{"compound": "Al2Fe3B3C2", "space_group": "P-1", "method": "ML-PBEsol", "resistivity at 300 K [μΩ cm]": 65}
{"compound": "monoclinic O2PSc4Sn", "space_group": "P2, #3", "method": "ML-r2SCAN", "resistivity at 300 K [μΩ cm]": 56}
{"compound": "triclinic BiLa6PdSb", "space_group": "P1, #1", "method": "ML-r2SCAN", "resistivity at 300 K [μΩ cm]": 230}
{"compound": "monoclinic AgPt4Tb", "space_group": "C2, #5", "method": "ML-r2SCAN", "resistivity at 300 K [μΩ cm]": 25}